Estimated by a model fitted to DFT

[ML-estimated r²SCAN+rVV10] cubic HfW₂ (111)/InSe (0001) (P6₃/mmc) interface (remark: this method failed a lab check: work of separation): work of separation = 2.32 J m⁻²
[ML-estimated r²SCAN+rVV10] orthorhombic ZrPtGe (001)/1T-PtTe₂ (0001) interface: work of separation = 1.41 J m⁻²